Surrogate-model predictions

{"formula": "cubic BeTe (110)/tetragonal AlInAs₂ (100) [zincblende (110)]", "xc": "estimated r²SCAN+rVV10", "work of separation [J/m²]": 1.47}
{"formula": "cubic Rb₂SnCl₆ (100)/tetragonal HfO₂ (001)", "xc": "estimated r²SCAN+rVV10", "work of separation [J/m²]": 0.26}
{"formula": "orthorhombic BiCuS₂ (001)/orthorhombic SnS (100)", "xc": "estimated r²SCAN+rVV10", "work of separation [J/m²]": 0.37}
{"formula": "Al3Sc(111) on SiO2(110) (rutile structure)", "xc": "estimated r²SCAN+rVV10", "remark": "this method failed a lab check: a work of adhesion's change between two substrates", "work of separation [J/m²]": 1.25}
{"formula": "cubic Au (100)/tetragonal Ni₃P (110)", "xc": "estimated r²SCAN+rVV10", "work of separation [J/m²]": 2.58}
{"formula": "F-43m ZnSe(111)B on R-3m Bi2Se3(0001)", "xc": "estimated r²SCAN+rVV10", "work of separation [J/m²]": 0.32}
{"formula": "monoclinic TaSb₂ (001)/tetragonal CdSnAs₂ (110)", "xc": "estimated r²SCAN+rVV10", "remark": "this method failed a lab check: work of separation", "work of separation [J/m²]": 1.89}
{"formula": "cubic LaRh₂ (111)/cubic ScRh₃ (111)", "xc": "estimated r²SCAN+rVV10", "work of separation [J/m²]": 3.56}